Surrogate-model predictions

[ML-estimated r²SCAN+rVV10] BP(110) with a Li2ZrF6(10-10) overlayer: work of separation = 0.29 J/m²
[ML-estimated r²SCAN+rVV10] Fm-3m HoTe(100) on I4/mmm WSi2(101): work of separation = 1.82 J/m²
[ML-estimated r²SCAN+rVV10] Pca21 ZrO2(110) on Fm-3m HfO2(110): work of separation = 3.62 J/m²
[ML-estimated r²SCAN+rVV10] Co2AlSi2(01-11) with a HfGe2(010) overlayer: work of separation = 3.1 J/m²